Estimated by a model fitted to DFT

With ML-r2SCAN+rVV10, we obtain for Pnnm CaBr2(010) on Pnnm InS(010) an interface separation energy of 0.5 J/m².

With ML-r2SCAN+rVV10, we obtain for Ti₅Se₄(100) [I4/m] on a ScF₃(110) [Pm3̄m] substrate (remark: this method failed a lab check: work of separation) an interface separation energy of 0.76 J/m².

With ML-r2SCAN+rVV10, we obtain for Hf(101̄1) [P6₃/mmc] on a GeTe(112̄0) [R3m] substrate (remark: this method failed a lab check: work of separation) an interface separation energy of 2.56 J/m².

Calculations on Pm-3m SrHg(110) on F-43m GaAs(100) with ML-r2SCAN+rVV10 (remark: this method failed a lab check: work of separation) yield an interface separation energy of 1.53 J/m².

Calculations on PbS(110) [Fm3̄m] on a LiRhO₂(101̄4) [R3̄m] substrate with ML-r2SCAN+rVV10 yield an interface separation energy of 1.25 J/m².

Calculations on ZnO(112̄0) [P6₃mc] on a ThCu₂P₂(101̄1) [P3̄m1] substrate with ML-r2SCAN+rVV10 yield an interface separation energy of 1.51 J/m².

With ML-r2SCAN+rVV10, we obtain for K₃P(101̄0) [P6₃/mmc] on a ScAl₃N₄(010) [Cm] [wurtzite (11-20)] substrate an interface separation energy of 0.76 J/m².

Calculations on P4/mmm FeNi(001) on P-31m PbSb2O6(10-12) with ML-r2SCAN+rVV10 (remark: this method failed a lab check: work of separation) yield an interface separation energy of 2.97 J/m².

Calculations on Cu₂GeTe₃(010) [Imm2] on an YB₁₂(110) [Fm3̄m] substrate with ML-r2SCAN+rVV10 yield an interface separation energy of 1.57 J/m².

Calculations on Fd-3m HfMo2(100) on Pnma NaMgF3(010) with ML-r2SCAN+rVV10 (remark: this method failed a lab check: work of separation) yield an interface separation energy of 1.3 J/m².

With ML-r2SCAN+rVV10, we obtain for Im-3m Fe(110) on 6H SiC(0001)A (remark: this method failed a lab check: work of separation) an interface separation energy of 3.05 J/m².

Calculations on ZrIr₃(100) [Pm3̄m] on a Pt₂B(101̄0) [P6₃/mmc] substrate with ML-r2SCAN+rVV10 yield an interface separation energy of 4.52 J/m².

With ML-r2SCAN+rVV10, we obtain for Au(111) [Fm3̄m] on an Au₂O₃(010) [Fdd2] substrate (remark: this method failed a lab check: work of separation) an interface separation energy of 1.93 J/m².

Calculations on Na(110)/anti-rutile-structured Ti₂N(111) with ML-r2SCAN+rVV10 (remark: this method has passed no lab check, and failed one on pairs that react) yield a work of interfacial separation per unit area of 0.98 J/m².

With ML-r2SCAN+rVV10, we obtain for Mg(0001)/C40-structured TaSi₂(0001) (remark: this method has passed no lab check, and failed one on pairs that react) a work of interfacial separation per unit area of 2.16 J/m².

Calculations on Cu(111) [Fm3̄m] on a ZnS(0001)A [P6₃mc] [4H polytype] substrate with ML-r2SCAN+rVV10 (remark: this method failed a lab check: work of separation) yield an interface separation energy of 1.31 J/m².